Estimates, from a fitted model

Columns: ML-estimated stiffness coefficient C44 [gigapascals]; ML-estimated bulk modulus [GPa]; ML-estimated Debye temperature [K]
ZrC2 62, 193, 640
HoCo2B2N 84, 211, 490
YGe3 46.7, 78, 330
Ta0.7W0.3 84, 227, 290
Ti0.95Au0.05 51, 108, 340
trifluorophosphine 2.87, 5.1, 160
FeCoCu 80, 154, 390
Zr3ZnSn3 65, 106, 330